Estimated by a model fitted to DFT

Within ML-estimated HSE06, the F_O-Cr_i complex in monoclinic HfO2 [P21/c] (remark: shallow levels aren't counted) is found to have a (0/1-) thermodynamic transition level above the valence band edge of 5.03 eV.